Estimates, from a fitted model

For each compound: ML-estimated lattice part of the thermal conductivity [W/(m K)]; ML-estimated Debye temperature Θ_D [K]; ML-estimated volume per atom [Å³]; ML-estimated shear modulus [GPa]
Ba2YbSb2 | 1.1 166 38 18.9
Nd0.85Fe4Sb10.44As1.56 | 1.3 305 22 59
Ag0.5InZn0.5Se2 | 1.6 199 27 17.9
Sr0.96Fe4Ge7.164Cr4.776 | 3.4 397 14.7 70
Ta0.81Hf0.1Co0.9Sb | 2.9 324 17.6 78
SrSb2 | 1.1 203 31 19.5
Nd0.85Fe1.2Ru2.8Sb12 (Im-3, no. 204) | 1.3 275 23 55
ZrCo0.95Ir0.05Sb | 12 386 18.6 82
Bi2SeI | 0.72 129 34 12.1
Yb0.94Co3.88Ni0.12Sb12.07 | 1.8 281 22 54
Ba6Sr3Al2In2Sb10 | 0.68 188 35 20.0
Mn2InSbSe5 | 1.0 196 24 18.4
La0.091Ce0.819Tb4Sb11.97 | 1.1 215 27 31.5
GeInS3 | 3.0 225 22 18.5
AgAlSSe | 0.70 235 22 19.0
Na3LaP2 | 1.8 341 24 27.8
Ca3Nd2Cd6Sb8 | 1.0 206 29 23.4
OsGe3 | 4.2 352 16.4 82
Ni8Ge3Bi5 | 2.2 209 17.2 33.0
CeSSe | 2.6 277 24 37.0
Ho2In8C (P4/mmm) | 2.0 190 23 25.8
PdTa3S6 | 6.5 250 18.1 40.8
Fe0.2Sn0.8S | 1.2 237 23 21.9
ScZnSn | 5.1 335 20 47.8